HgCd₂S₃ (No. 9), germanium-on-sulfur substitution by ML-r²SCAN+rVV10, against HSE06's band edges => defect's deepest level, from the nearer band edge 0.6 eV
Ta₄AgP (No. 97) by ML-DFT (r2SCAN) => interband ε2 (0.75 eV) 43
Sr2Pt8Sb (Amm2) by ML-DFT (r2SCAN) => states at the Fermi level 0.48 per eV per atom
Rb₃AgO₂ (No. 136) by ML-DFT (r2SCAN) => highest longitudinal phonon frequency at gamma 555 cm-1
TaNb7S16 (Amm2) by ML-r²SCAN+rVV10 => rms Fermi velocity 2.3 ×10⁵ m/s
Ba₂IrPtZn₆ (No. 225) by ML-DFT (r2SCAN) => interband ε2 (1.25 eV) 4.2
SrHfTeO6 (P2/c) by ML-r²SCAN shifted to the HSE06 gap => Abbe number 47
I-42m Cu2CdSnS4(001) on Pca21 ZrO2(110) by ML-r²SCAN+rVV10 with HSE06 band edges => conduction offset (film less substrate) -2.4 eV